Formula, Symmetry, System, Functional, Remark, Result
ZrRu2/AlGaN2 (0001) Schottky contact, -, -, ML-r2SCAN with HSE06 band edges, this method failed a lab check, Schottky barrier height for electrons 1.12 eV
orthorhombic Tl5Pb, "Cmmm, orthorhombic", (021) slab, ML-r²SCAN, -, surface energy per unit area 0.32 J m-2
triclinic ZnIn2Se2S2, "P1, triclinic", Sn_Zn center, ML-r2SCAN+rVV10 with HSE06 band edges, further charges may be stable, ε(+/0) − Ev 1.38 eV
tetragonal Cs2TlScS4, "I-4, tetragonal", -, ML-HSE06, -, estimated band gap 2.93 eV
triclinic Y5GaS9, "P-1, triclinic", "P_S center, at the allowed chemical potentials that minimize its formation energy", ML-r2SCAN+rVV10 with HSE06 band edges, further charges may be stable, defect formation enthalpy with the Fermi energy at midgap 1.95 eV
cubic Rh (rhodium), "Pm-3n, cubic", single hafnium impurity atom, ML-r²SCAN, -, solution energy E_sol (elemental solute reference) -2.64 eV
P-3m1 NiTe2(0001) on I4/m Ti4O5(001), -, -, ML-r2SCAN+rVV10, this method failed a lab check, work of separation W_sep 1.31 J m-2
cubic ScF3 (scandium fluoride), "Pm-3m, cubic", "Br_F center, at the allowed chemical potentials that minimize its formation energy", ML-r2SCAN with HSE06 band edges, further charges may be stable, defect formation enthalpy with the Fermi energy at midgap 0.97 eV
monoclinic Cd3Te2Se, "Cc, monoclinic", N_Te center, ML-r2SCAN+rVV10 with HSE06 band edges, further charges may be stable, ε(0/-) − Ev 0.03 eV
rhombohedral PaNTe, "R-3m, rhombohedral", -, ML-HSE06, -, estimated band gap 1.02 eV
film of tetragonal TiAl (001) on trigonal ZrSe2 (0001), -, -, ML-r2SCAN+rVV10 with HSE06 band edges, this method failed a lab check, Schottky barrier height for electrons 0.07 eV
C42H22O2N6Se8, P-1, (010) surface, ML-r2SCAN+rVV10, -, E_vac − E_VBM 4.88 eV